# Output of a DFT surrogate for real and hypothetical materials (not calculations)

Ga22Si18Pd11 (space group P3m1) / ML-r2SCAN / predicted electronic band gap 0.00 eV
film of fcc Pb (100) on orthorhombic Y3GaO6 (110) / ML-r²SCAN+rVV10 with HSE06 band edges (remark: this method failed a lab check) / electron barrier height 2.02 eV